Predictions of a model fitted to DFT for known or invented materials (not first-principles results):

We ran ML-HSE06 hybrid DFT on triclinic Sr$_2$LaMg$_3$GeSbP$_2$ (#2) and found that its electronic polarizability volume is 41 Å³ per formula unit.
We ran ML-HSE06 hybrid DFT on monoclinic PbIn$_2$I$_8$ (#12) and found that its electronic polarizability volume is 59 Å³ per formula unit.
We ran ML-HSE06 hybrid DFT on cubic K$_2$Se (#225) and found that its electronic polarizability volume is 11 Å³ per formula unit.
When monoclinic VH$_4$BSbO$_4$F (#9) is calculated with ML-HSE06 hybrid DFT, the electronic polarizability volume is 13 Å³ per formula unit.
We ran ML-r2SCAN and r2SCAN+rVV10 on orthorhombic K$_2$NaAlP$_2$ (#72) and found that its electronic polarizability volume is 21 Å³ per formula unit.
We ran ML-r2SCAN and r2SCAN+rVV10 on RaSrTeS (R3m) and found that its electronic polarizability volume is 20 Å³ per formula unit.
When monoclinic AgErW$_2$O$_8$ (#13) is calculated with ML-HSE06 hybrid DFT, the electronic polarizability volume is 19 Å³ per formula unit.
When hexagonal KMn(CO$_3$)Se (#188) is calculated with ML-HSE06 hybrid DFT, the electronic polarizability volume is 12 Å³ per formula unit.